Calculated results with some random noise added

approximate HSE06 predicts that Ge replacing an Al atom paired with Ti replacing an Al atom in α-Al2O3 has a binding energy associated with Ge_Al(+1) + Ti_Al(0) → Ge_Al–Ti_Al(+1) of 0.26 eV.
approximate HSE06 predicts that Al on Ga's site next to a vacancy of Ga in crystalline InGaZnO4, with Ga and Zn ordered in rows (remark: the host may rearrange around Al_Ga–v_Ga(0); Al_Ga–v_Ga can rearrange into a lower defect; the host may rearrange around v_Ga(0); v_Ga can rearrange into a lower defect) has a reaction energy gain for Al_Ga(0) + v_Ga(0) → Al_Ga–v_Ga(0) of -0.06 eV.
approximate HSE06 predicts that O on the N sublattice adjacent to the Hf-on-Si substitution in β-Si3N4 (space group P63/m) has a binding energy (Fermi level at mid-gap) of 0.83 eV.
approximate HSE06 gives one Re atom in place of a host W atom paired with the H interstitial at nearest-neighbour distance in bulk 2H-WSe2 a +2/+1 charge-state transition energy above the VBM of 0.05 eV.
approximate HSE06 predicts that the F_O-Sc_Mg complex in rock-salt MgO has a binding energy evaluated at the valence band's top of -0.5 eV.
approximate HSE06 gives substitutional B on the Al sublattice next to B replacing an Al atom in wurtzite AlN (space group P63mc) a binding energy (attraction positive) for B_Al(0) + B_Al(+1) → B_Al–B_Al(+1) of 0.8 eV.
approximate HSE06 predicts that W on Hf's site next to a vacancy of O in Hf0.5Zr0.5O2 in hafnia's polar orthorhombic form, with Hf and Zr in alternate (001) planes (remark: some electrons of W_Hf–v_O(-4) may be the host's own; some electrons of W_Hf(-3) may be the host's own) has a binding energy of the pair in charge state -4 of 1.69 eV.
approximate HSE06 predicts that a vacancy on the Zn sublattice paired with a single Zn vacancy at nearest-neighbour distance in wurtzite ZnO (space group P63mc) (remark: v_Zn–v_Zn(-4) may not be converged) has a binding energy (positive if they attract) (v_Zn(-2) + v_Zn(-2) → v_Zn–v_Zn(-4)) of -0.85 eV.